Read every value below as a machine-learned estimate of what the stated method would give, not as a calculation or measurement. Some random noise has been added.

For the vacancy-dopant cluster B4V in silicon-I after capturing a single Ag interstitial, the ML-estimated HSE06 neutral-interstitial binding energy is 3.3 eV.
Checked the ML-estimated HSE06 binding energy (neutral pair from neutral constituents, energy cost of separating the pair) for La on Ge's site next to interstitial Pd in diamond-cubic Ge (Fd-3m) and got about 2.1 eV.
Note on the Pd_i defect added to a complex of one vacancy and three In on adjoining lattice sites in diamond cubic Si (Fd-3m): attachment energy (one extra neutral interstitial joining a neutral cluster, positive if bound) with ML-estimated HSE06 is about 1.8 eV.
Within ML-estimated HSE06, the pairing energy for neutral pair from neutral constituents (positive means attraction) for As on Si's site next to Sn on Si's site in diamond cubic Si (Fd-3m) comes to 0.3 eV.
When Be on Ge's site next to interstitial C in zinc-blende SiGe (F-43m, an ordered alloy) is treated with ML-estimated HSE06, the pairing energy for neutral pair from neutral constituents (positive = bound) is 2.02 eV.
The overall cluster binding energy (all species neutral, positive when more stable than the fully separated parts) for a complex of one vacancy and two Bi and two Mg on adjoining lattice sites in diamond cubic Si (Fd3̄m, cubic), according to ML-estimated HSE06, is 7.4 eV.
This section concerns a single Mn interstitial held at a dopant-vacancy complex of composition BV in Si (silicon), whose capture energy (drop in energy on adding one neutral interstitial to the neutral cluster) in ML-estimated HSE06 is 4.09 eV.
Question: For the defect in diamond-cubic Ge (Fd-3m) made by adding an interstitial Cl atom to the vacancy-dopant cluster Bi3V, what is the interstitial binding energy (relative to the existing neutral cluster and a distant neutral interstitial, positive if bound) in ML-estimated HSE06? Answer: about 1.79 eV.
For reference, the ML-estimated HSE06 Eb (energy released on pairing) for neutral defects for the Ru_i-Al_Si associate in diamond cubic elemental silicon is about 1.8 eV.
Our ML-estimated HSE06 estimate of the pairing energy (neutral pair from neutral constituents, > 0 is attractive) for the Mnᵢ–C_Si pair in diamond cubic silicon (Fd3̄m, No. 227) is 1.0 eV.
Density functional theory with ML-estimated HSE06 puts the pair binding energy for neutral pair from neutral constituents (positive if bound) for Br on Si's site next to interstitial N in zinc-blende SiGe (F-43m, an ordered alloy) at 1.9 eV.
If ML-estimated HSE06 is used for a vacancy of Ge next to interstitial Co in diamond-cubic Ge (Fd-3m), the resulting binding energy (positive if they attract) (between neutral defects) is 3.4 eV.
Note on the vacancy-dopant cluster B2V in diamond cubic Si (Fd-3m) with an interstitial Mo atom attached: neutral-interstitial binding energy with ML-estimated HSE06 is 4.3 eV.
